# A fitted model's guesses for known or invented materials

Calculations on Rb3TaIn2ReO10 in P21/c with ML-r2SCAN + spin-orbit coupling yield a coefficient α of the linear-in-k spin splitting in the conduction band of 0.0000 eV Å. With ML-r2SCAN + spin-orbit coupling, we obtain for PH4KI2 in I41/amd a coefficient α of the linear-in-k spin splitting in the conduction band of 0.0000 eV Å. Calculations on BeMgSn2Sb4 in I-42m with ML-r2SCAN + spin-orbit coupling yield a coefficient α of the linear-in-k spin splitting in the conduction band of 0.4142 eV Å. Calculations on NiFe2F8 in R-3, no. 148 with ML-r2SCAN + spin-orbit coupling yield a coefficient α of the linear-in-k spin splitting in the conduction band of 0.0000 eV Å. With ML-r2SCAN + spin-orbit coupling, we obtain for RbLi2BP2 in I4/mmm, no. 139 a coefficient α of the linear-in-k spin splitting in the conduction band of 0.0000 eV Å. Calculations on YGaO3 in C2/c, no. 15 with ML-r2SCAN + spin-orbit coupling yield a coefficient α of the linear-in-k spin splitting in the conduction band of 0.0000 eV Å. Calculations on LiSb3O8 in P21/c with ML-r2SCAN + spin-orbit coupling yield a coefficient α of the linear-in-k spin splitting in the conduction band of 0.0000 eV Å. With ML-r2SCAN + spin-orbit coupling, we obtain for K2NaIrBr6 in R-3, no. 148 a coefficient α of the linear-in-k spin splitting in the conduction band of 0.0000 eV Å. With ML-r2SCAN + spin-orbit coupling, we obtain for K3LiZn2H8 in P-3m1, no. 164 a coefficient α of the linear-in-k spin splitting in the conduction band of 0.0000 eV Å. With ML-r2SCAN + spin-orbit coupling, we obtain for CsAgZrI6 in P-31c, no. 163 a coefficient α of the linear-in-k spin splitting in the conduction band of 0.0000 eV Å. With ML-r2SCAN + spin-orbit coupling, we obtain for C18H30F2O2P2GeS2 in P-1, no. 2 a coefficient α of the linear-in-k spin splitting in the conduction band of 0.0000 eV Å. With ML-r2SCAN + spin-orbit coupling, we obtain for Rb2NbPO6 in P3m1 a coefficient α of the linear-in-k spin splitting in the conduction band of 0.0634 eV Å. Calculations on Pb10H8N6O7 in P-1 with ML-r2SCAN + spin-orbit coupling yield a coefficient α of the linear-in-k spin splitting in the conduction band of 0.0000 eV Å. With ML-r2SCAN + spin-orbit coupling, we obtain for LuSiO2N in Cmcm, no. 63 a coefficient α of the linear-in-k spin splitting in the conduction band of 0.0000 eV Å. With ML-r2SCAN + spin-orbit coupling, we obtain for Fr2NbF7 in P21/c, no. 14 a coefficient α of the linear-in-k spin splitting in the conduction band of 0.0000 eV Å. With ML-r2SCAN + spin-orbit coupling, we obtain for RbSnBr2F in P-1, no. 2 a coefficient α of the linear-in-k spin splitting in the conduction band of 0.0000 eV Å.